Machine-learning estimates for real and hypothetical materials.

compound	space group	system	theory	remark	result
EuY2Te4	P2/m	-	ML-r²SCAN+rVV10	-	degree of spin polarisation at the Fermi energy 95 %
monoclinic Sn3O3Sb2	Cm, No. 8	-	ML-r2SCAN meta-GGA	-	hole Fröhlich parameter α_h 0.81
hexagonal Ga3TiY3Yb	P-6m2, No. 187	-	ML-r2SCAN meta-GGA	-	lowest plasmon energy 13.5 eV
monoclinic Rh3YO6	C2/m, No. 12	P_Y defect, at the chemical potential limit most favorable to the defect	ML-r²SCAN with HSE06 band edges	further charges may be stable	energy of formation for net charge -1 with the electron chemical potential at the VBM 5.77 eV
SiGe15H8Pb	P-1	-	ML-r²SCAN+rVV10 shifted to the HSE06 gap	-	n_∞ 3.31
tetragonal SrCdMg6O8	P4/mmm, No. 123	at a temperature of 300 K	ML-r2SCAN meta-GGA	-	anharmonic phonon line width in % of frequency (heat-capacity-weighted average) 4.78
ZnAl4P4S	R3m	-	ML-r²SCAN+rVV10 and r²SCAN	-	maximum e_31,f 0.0355 C m⁻²
rhombohedral AgCuLa2	R3m, No. 160	-	ML-r²SCAN+rVV10	-	L* (CIELAB colour) 82.4